Task: estimate the ML-r2SCAN result for Ag2 Cu8 Ga1 (P-1, No. 2).
Answer: atomization energy per atom with SOC 3.60 eV/atom

Q: What does ML-r2SCAN+rVV10 give for a neutral Se monovacancy in Nd6 Se13 Si2 (Pmmn, No. 59) (Se-rich)?
A: The formation energy before geometry optimization is 2.93 eV.

Task: estimate the ML-r2SCAN+rVV10 result for I4 In1 Na1 (P212121, No. 19).
Answer: speed of sound (longitudinal) 2.07 km s⁻¹

Q: What does ML-r2SCAN shifted to the HSE06 gap give for Ge2 O6 Pt1 Zn1 (P21/c, No. 14)?
A: The index of refraction n for 589 nm light is 2.05.

Task: estimate the ML-r2SCAN and HSE06 result for Cl6 V1 Zr1 (P-31c, No. 163).
Answer: strongest infrared line wavenumber 275 cm^-1

Task: estimate the ML-r2SCAN result for SrLaIn4O8 (P2/m).
Answer: resistivity–mean free path product along the worst axis 88 ×10⁻¹⁶ Ω m²

Task: estimate the ML-r2SCAN result for Fe24 Ni7 Pt1 Si32 (Pmmm, No. 47).
Answer: saturation magnetization 0.005 T

Q: What does ML-r2SCAN+rVV10 give for TaSb7Se13 (C2)?
A: The electron DOS mass mde is 1.07 m_e.

Q: What does ML-r2SCAN give for Rh3SrGe2 (Pm)?
A: The spectral reflectance R(λ) at 550 nm is 52.2 %.

Task: estimate the ML-r2SCAN+rVV10 result for Ag1 Sc5 Te8 (P-42m, No. 111).
Answer: elastic stiffness C11 62 GPa

Q: What does ML-r2SCAN give for Co1 S6 Sc2 Sr1 (Pnma, No. 62)?
A: The volume per atom is 20.6 Å^3/atom.

Q: What does ML-r2SCAN give for B4 C1 Ho2 (Immm, No. 71)?
A: The real part of the dielectric function at 633 nm is 0.6.